Rough figures, taken from calculations and perturbed at random.

The approximate hybrid DFT (HSE06) number for the migration energy (Em) for three-dimensional transport of interstitial copper (Cu(i)) diffusion in scandium(III) oxide (Ia-3, bixbyite, +2 charge state, unpaired electrons: 1) is about 0.82 eV.
For a system consisting of the monoclinic InTaO4(010)/cubic Sc2O3(100) heterojunction, the approximate r2SCAN+rVV10 with HSE06 band edges conduction band lineup (InTaO4 measured from Sc2O3) is about -0.6 eV.
The pairing energy (energy released on pairing) for neutral pair from neutral constituents that approximate hybrid DFT (HSE06) assigns to the carbon–aluminum complex (C(Si)–Al(Si)) in 4H-carborundum (P6_3mc) is -0.22 eV.
Method: approximate r2SCAN+rVV10 with HSE06 band edges; property: Schottky barrier height for electrons; structure: Im-3m Mo(100) on Fm-3m BaTe(100) (remark: this method failed a lab check: a barrier's change between two metals on one substrate); value: about 0.31 eV.
